Calculated results with some random noise added

At the approximate HSE06 level, the Na_Mg-V_O complex in B1 MgO shows a +1/0 level below the conduction band minimum of 3.06 eV. According to approximate HSE06, C on B's site next to a vacancy of N in BN (F-43m) (remark: C_B–v_N can rearrange into a lower defect) has a +1/0 level below the conduction band minimum of 2.54 eV.